Estimated by a model fitted to DFT

According to surrogate HSE06, a W vacancy defect neighboring a F interstitial in 2H-WSe₂ has a pair binding energy ((Vac_W-Fᵢ)′ formed from Vac_W× + Fᵢ′, positive = bound) of 0.78 eV.
At the ML-predicted HSE06 level, Ca on Sn's site next to Se on O's site in rutile SnO2 (P42/mnm) (remark: shallow levels aren't counted) shows a (0/-1) CTL below the CBM of 0.77 eV.
According to surrogate HSE06, Sn on the Hf site neighboring Ti on the Hf site in HfO₂ (Pca2₁) has a pair binding energy (Fermi level in the middle of the gap, positive = bound) of 0.11 eV.
At the ML-HSE06 level, Be on the B site neighboring Na on the B site in hexagonal BN shows a pair binding energy ((Be_B-Na_B)′′′ formed from Be_B′ + Na_B′′, positive = bound) of -1.73 eV.
At the ML-estimated HSE06 level, N on O's site next to Sr on Ge's site in α-quartz GeO2 (P3121) shows a pair binding energy ((N_O-Sr_Ge)′ formed from N_O× + Sr_Ge′, positive = bound) of 1.36 eV.
According to ML-predicted HSE06, Ga on the Sn site neighboring Ta on the Sn site in romarchite (SnO) has a pair binding energy (neutral pair from neutral constituents, positive = bound) of 0.69 eV.
According to surrogate r²SCAN, Bi diffusing interstitially in rhombohedral LiTaO₃ (net charge +5) has a migration barrier of 3.57 eV.
According to ML-HSE06, an O vacancy defect neighboring a Cl interstitial in bixbyite In₂O₃ (Ia3̄) has a pair binding energy ((Vac_O-Clᵢ)•• formed from Vac_O• + Clᵢ•, positive = bound) of 0.09 eV.
According to ML-estimated r²SCAN, Ag diffusing interstitially in θ-Al₂O₃ (net charge 0) has a migration barrier of 0.17 eV.
At the ML-r²SCAN level, Ti diffusing interstitially in tetragonal ZrO₂ (doubly positive) shows a migration barrier of 2.12 eV.
According to ML-predicted HSE06, O on P's site next to W on In's site in zinc-blende InP (F-43m) (remark: shallow levels aren't counted) has a (+2/+1) CTL above the VBM of 0.75 eV.
According to estimated r²SCAN, Si-vacancy-assisted migration of Si-site W in orthorhombic NiSi has a migration barrier of 1.86 eV.
At the surrogate r²SCAN level, Sn diffusing interstitially in GaP (doubly positive) shows a migration barrier of 1.35 eV.
At the surrogate r²SCAN level, Si-vacancy-assisted migration of Si-site Bi in 4H-SiC (singly negative) shows a migration barrier of 4.33 eV.
According to estimated HSE06, C on N's site next to C on Si's site in β-Si3N4 (P63/m) has a pair binding energy ((C_N-C_Si)••• formed from C_N• + C_Si• + h⁺, positive = bound) of 2.27 eV.
According to surrogate HSE06, B on Si's site next to Ge on Si's site in HfSiO4 (I41/amd) has a pair binding energy ((B_Si-Ge_Si)•• formed from B_Si• + Ge_Si•, positive = bound) of 0.13 eV.
According to ML-HSE06, Ca on the Ga site neighboring Te on the O site in monoclinic Ga₂O₃ has a pair binding energy ((Ca_Ga-Te_O)••• formed from Ca_Ga′ + Te_O••••, positive = bound) of 2.21 eV.
According to ML-HSE06, substitutional O neighboring a N interstitial in diamond (C) has a pair binding energy (neutral pair from neutral constituents, positive = bound) of 4.41 eV.
At the ML-HSE06 level, interstitial Cl next to interstitial H in cubic Sc2O3 (Ia-3) shows a pair binding energy ((Clᵢ-Hᵢ)′′ formed from Clᵢ′ + Hᵢ′, positive = bound) of 0.06 eV.
According to ML-estimated HSE06, La on the Al site neighboring an O interstitial in AlN has a pair binding energy ((La_Al-Oᵢ)•• formed from La_Al• + Oᵢ•, positive = bound) of 0.62 eV.
According to estimated HSE06, Si on the Zn site neighboring Y on the Ga site in InGaZnO₄ (P2/m) (compositionally ordered alloy) has a pair binding energy (Fermi level at the valence band maximum, positive = bound) of 0.08 eV.
At the ML-estimated HSE06 level, Cu on the Ga site neighboring a F interstitial in GaAs shows a pair binding energy ((Cu_Ga-Fᵢ)× formed from Cu_Ga′ + Fᵢ•, positive = bound) of 0.58 eV.
At the surrogate HSE06 level, In on the Ti site neighboring La on the Ti site in anatase TiO₂ shows a pair binding energy ((In_Ti-La_Ti)•• formed from In_Ti× + La_Ti••, positive = bound) of 0.37 eV.
At the ML-predicted HSE06 level, Ga on Si's site next to Mg on Si's site in diamond cubic Si (Fd-3m) (remark: shallow levels aren't counted) shows a (+1/0) CTL above the VBM of 0.09 eV.
At the ML-predicted HSE06 level, substitutional Bi neighboring substitutional F in Ge (remark: shallow levels aren't counted) shows a (+2/+1) CTL above the VBM of 0.22 eV.
According to ML-estimated r²SCAN, Ge diffusing interstitially in fluorite-type CaF₂ (net charge +4) has a migration barrier of 2.39 eV.
At the ML-HSE06 level, Na on the Zr site neighboring a Co interstitial in HfZrO₄ (Pc) (compositionally ordered alloy) (remark: shallow levels aren't counted) shows a (+2/+1) CTL above the VBM of 0.9 eV.
According to ML-predicted HSE06, interstitial Be next to interstitial Li in wurtzite ZnO (P63mc) has a pair binding energy ((Beᵢ-Liᵢ)• formed from Beᵢ•• + Liᵢ• + 2 e⁻, positive = bound) of -0.48 eV.
According to ML-r²SCAN, Nb diffusing interstitially in GaSb (doubly positive) has a migration barrier of 1.59 eV.
At the ML-predicted HSE06 level, Si on Ga's site next to Ta on Ga's site in wurtzite GaN (P63mc) (remark: shallow levels aren't counted) shows a (+2/+1) CTL above the VBM of 2.5 eV.
At the ML-HSE06 level, B diffusing interstitially in garnet Y₃Al₅O₁₂ (singly positive) shows a migration barrier of 1.35 eV.
According to ML-estimated HSE06, Ag on the Mg site neighboring an O vacancy defect in MgO (remark: shallow levels aren't counted) has a (+2/+1) CTL above the VBM of 1.15 eV.